# Output of a DFT surrogate (not calculations)

ML-r2SCAN+rVV10 with HSE06 band edges run on indium arsenide (InAs) (space group F-43m), Co replacing In (remark: further charges may be stable) finished: transition level above valence band (+1/0) = 0.01 eV
ML-r2SCAN with HSE06 band edges run on O4Ra2Si (space group Pnma), interstitial O (remark: further charges may be stable) finished: transition level above valence band (+1/0) = 0.94 eV
ML-r2SCAN with HSE06 band edges run on KO2Y (space group R-3m), interstitial O (remark: further charges may be stable) finished: transition level above valence band (+1/0) = 0.87 eV
ML-hybrid DFT (HSE06) run on Al2Mg5Te8 (space group I-4m2), F replacing Te (remark: further charges may be stable) finished: transition level above valence band (+1/0) = 1.68 eV
ML-DD-RSH-CAM run on Ag2ErGaSe4 (space group I-42d), Nb replacing Ga (remark: further charges may be stable; 4f levels left out) finished: transition level above valence band (+1/0) = 1.08 eV
ML-hybrid DFT (HSE06) run on O9Te4 (space group R-3), F replacing O (remark: further charges may be stable) finished: transition level above valence band (+1/0) = 2.84 eV
ML-hybrid DFT (HSE06) run on C6H7NO2Cr (space group Pc), H monovacancy (remark: further charges may be stable) finished: transition level above valence band (+1/0) = 0.70 eV
ML-DD-RSH-CAM run on praseodymium oxychloride (PrOCl) (space group P4/nmm), O monovacancy (remark: further charges may be stable; 4f levels left out) finished: transition level above valence band (+1/0) = 4.87 eV